Neural-network predictions for known or invented materials (not calculations)

Zn0.8125Cd0.1875S0.0625Se0.9375/Si0.28125Ge0.71875 on Ge(110); ML-HSE06+SOC (remark: this method failed a lab check); hole barrier from the first layer into the second: -1.31 eV
InP0.25As0.75/AlSb interface grown on GaAs0.25Sb0.75(001); ML-HSE06+SOC (remark: this method failed a lab check); hole barrier from the first layer into the second: -0.41 eV
AlP0.625As0.375/AlSb0.25P0.75 interface grown on GaAs0.6P0.4(110); ML-HSE06+SOC (remark: this method failed a lab check); hole barrier from the first layer into the second: -0.61 eV
Ga0.625In0.375As/AlSb0.3125As0.6875 interface grown on AlAs0.4375Sb0.5625(001); ML-HSE06+SOC (remark: this method failed a lab check); hole barrier from the first layer into the second: 0.19 eV
MgSe0.0625S0.9375/Al0.9375In0.0625P interface grown on GaAs(001); ML-HSE06+SOC (remark: this method failed a lab check); hole barrier from the first layer into the second: -1.70 eV
In0.25Ga0.75As0.125Sb0.875/In0.8125Ga0.1875As0.8125Sb0.1875 interface grown on AlAs0.125Sb0.875(001); ML-HSE06+SOC (remark: this method failed a lab check); hole barrier from the first layer into the second: 0.41 eV
InSb0.125As0.875/Cd0.6875Hg0.3125S interface grown on Ge(001); ML-HSE06+SOC (remark: this method failed a lab check); hole barrier from the first layer into the second: 1.47 eV
Al0.125Ga0.875As0.9375P0.0625/Al0.375In0.625P interface grown on GaAs(110); ML-HSE06+SOC (remark: this method failed a lab check); hole barrier from the first layer into the second: 0.49 eV
Ga0.625In0.375As/In0.25Al0.6875Ga0.0625P interface grown on InP(001); ML-HSE06+SOC (remark: this method failed a lab check); hole barrier from the first layer into the second: 0.56 eV
Ga0.5Al0.5Sb/ZnTe interface grown on GaSb(110); ML-HSE06+SOC (remark: this method failed a lab check); hole barrier from the first layer into the second: 0.63 eV
Si0.03125Ge0.96875/Sn0.09375Si0.90625 interface grown on GaAs(001); ML-HSE06+SOC (remark: this method failed a lab check); hole barrier from the first layer into the second: 0.46 eV
Al0.8125Ga0.1875As0.125Sb0.875/Al0.6875Ga0.3125As0.25Sb0.75 interface grown on AlSb(001); ML-HSE06+SOC (remark: this method failed a lab check); hole barrier from the first layer into the second: -0.05 eV
ZnO/Mg0.1875Cd0.0625Zn0.75O on Mg0.0625Zn0.9375O(0001); ML-HSE06+SOC (remark: this method failed a lab check); hole barrier from the first layer into the second: 0.14 eV
GaSb0.25As0.75/Mg0.6875Hg0.3125S interface grown on InP(001); ML-HSE06+SOC (remark: this method failed a lab check); hole barrier from the first layer into the second: 1.78 eV
In0.1875Al0.8125P/In0.5625Al0.4375As0.6875P0.3125 on Al0.4375Ga0.5625P(001); ML-HSE06+SOC (remark: this method failed a lab check); hole barrier from the first layer into the second: -0.84 eV
GaAs/GaSb0.3125P0.6875 interface grown on Si0.25Ge0.75(001); ML-HSE06+SOC (remark: this method failed a lab check); hole barrier from the first layer into the second: -0.17 eV
Ge0.875Si0.125/In0.125Ga0.875As0.6875P0.3125 interface grown on Ge(110); ML-HSE06+SOC (remark: this method failed a lab check); hole barrier from the first layer into the second: 0.61 eV
In0.6875Ga0.3125As0.8125P0.1875/In0.8125Ga0.1875As0.6875P0.3125 interface grown on In0.375Ga0.625As(001); ML-HSE06+SOC (remark: this method failed a lab check); hole barrier from the first layer into the second: 0.03 eV
In0.125Al0.375Ga0.5As/Ga0.25In0.75As interface grown on InAs(001); ML-HSE06+SOC (remark: this method failed a lab check); hole barrier from the first layer into the second: 0.05 eV
Ga0.6875In0.3125As/In0.5Al0.25Ga0.25As0.3125P0.6875 interface grown on GaP0.9375Sb0.0625(001); ML-HSE06+SOC (remark: this method failed a lab check); hole barrier from the first layer into the second: 0.53 eV
Si0.65625Ge0.34375/Si0.25Ge0.75 on Si0.875Sn0.125(001); ML-HSE06+SOC (remark: this method failed a lab check); hole barrier from the first layer into the second: -0.29 eV
GaP0.4375Sb0.5625/In0.4375Al0.4375Ga0.125As on In0.875Al0.125As(001); ML-HSE06+SOC (remark: this method failed a lab check); hole barrier from the first layer into the second: 0.52 eV
Ga0.0625Al0.9375N/Ga0.875In0.125N interface grown on GaN(0001); ML-HSE06+SOC (remark: this method failed a lab check); hole barrier from the first layer into the second: -0.67 eV
Ga0.75In0.25Sb/Ga0.9375In0.0625Sb interface grown on InP(001); ML-HSE06+SOC (remark: this method failed a lab check); hole barrier from the first layer into the second: 0.07 eV
In0.75Ga0.25As0.1875P0.8125/ZnSe interface grown on AlAs(110); ML-HSE06+SOC (remark: this method failed a lab check); hole barrier from the first layer into the second: 0.75 eV
Al0.875In0.125N/In0.1875Al0.5625Ga0.25N interface grown on GaN(0001); ML-HSE06+SOC (remark: this method failed a lab check); hole barrier from the first layer into the second: -0.29 eV
Cd0.625Hg0.375S/CdS0.375Se0.0625Te0.5625 interface grown on InP(001); ML-HSE06+SOC (remark: this method failed a lab check); hole barrier from the first layer into the second: -0.93 eV
GaSb0.0625As0.9375/InSb0.25As0.75 interface grown on InAs(001); ML-HSE06+SOC (remark: this method failed a lab check); hole barrier from the first layer into the second: 0.06 eV
Zn0.625Mg0.375Se0.3125Te0.6875/CdSe on GaSb(001); ML-HSE06+SOC (remark: this method failed a lab check); hole barrier from the first layer into the second: 0.43 eV
GaP0.75As0.25/Ga0.9375Al0.0625As interface grown on GaAs(110); ML-HSE06+SOC (remark: this method failed a lab check); hole barrier from the first layer into the second: -0.20 eV
InP/In0.125Al0.875As on In0.625Ga0.375P(001); ML-HSE06+SOC (remark: this method failed a lab check); hole barrier from the first layer into the second: 0.09 eV
In0.5625Al0.3125Ga0.125P/In0.0625Al0.8125Ga0.125As on In0.05Ga0.95As(001); ML-HSE06+SOC (remark: this method failed a lab check); hole barrier from the first layer into the second: -0.21 eV